Estimates, from a fitted model

# ML-estimated volume modulus [GPa]; ML-estimated formation enthalpy [eV/at.]; ML-estimated thermal conductivity κ [W/(m K)]; ML-estimated melting point [K]
Ni₁.₂Li₁₃.₈Si₄ (#220) | 37.2 -0.26 3.7 1000
Sc₀.₆₂Zr₀.₅F₃.₃₈ | 57 -3.98 4.1 1500
Ca2NdSbN6 | 101 -0.66 2.6 1400
Sr3Ga4S9 | 43.7 -1.54 1.7 1400
RbScTe2 | 31.4 -1.43 1.5 1400
P42/nmc Zr0.73Cd0.27O2 | 173 -3.23 2.9 2000
Pd₅ZnSe | 143 -0.32 25 1300
Ir₃Fe₆CrSc₃ | 175 -0.40 10 1700
PdAs | 120 -0.40 19 990
KRbBrF7 | 16.5 -1.83 0.65 550
CrVMgP | 117 -0.50 8 1700
Tl₂Sc | 62 -0.33 18 1200
K3YCu2 | 10.9 0.02 36 600
Fe₀.₁Sc₁.₉O₃ | 184 -3.81 9 2400
Mn₀.₅₂Fe₀.₄₈ | 133 -0.03 25 1600
Ta₈B₁₁ | 309 -0.78 67 3300
Co₀.₆Os₀.₄ | 291 0.07 42 1900
P-3m1 Au0.1Pd0.9Te2 | 63 -0.29 16 1000
SnZrNi₄ | 171 -0.44 8 1600
FeRbO₄ | 19.1 -1.13 1.8 660
AgAlO₈Sn₃ | 165 -1.98 4.3 1700
Rb2Re3H3C3S4O6 | 19.7 -0.98 1.7 740
SrC₂O₂P₂ | 35.3 -1.18 2.7 950
Hf₀.₈₈Ti₀.₁₂C₀.₉₇ (#225) | 239 -1.07 31 3800